Calculated results with some random noise added

- wurtzite AlN, Li_Al-Li_Al pair: approximate HSE06 (remark: the host may rearrange around Li_Al–Li_Al(0); Li_Al–Li_Al can rearrange into a lower defect) binding energy of the complex formed via Li_Al(0) + Li_Al(0) → Li_Al–Li_Al(0) 1 eV